Estimates, from a fitted model

The room-temperature ML-estimated energy gap in RbTa3(SeS6)2 is 1.70 electron volts.
The room-temperature ML-estimated energy gap in Cs0.83Fe1.548Pt0.172Se2 is 0.45 electron volts.
The room-temperature ML-estimated energy gap in cubic ZnSc2S3.59Se0.41 (Fd-3m) is 2.04 electron volts.
The room-temperature ML-estimated energy gap in GaAs0.9N0.1 is 1.14 electron volts.
The room-temperature ML-estimated energy gap in Br4CuSc is 2.89 electron volts.
The room-temperature ML-estimated energy gap in tetragonal Cu0.95Rh0.05AlSe2 (I-42d) is 2.61 electron volts.
The room-temperature ML-estimated energy gap in GeBiTe3 is 0.11 electron volts.
The room-temperature ML-estimated energy gap in Os0.9Ru0.1S2 is 1.76 electron volts.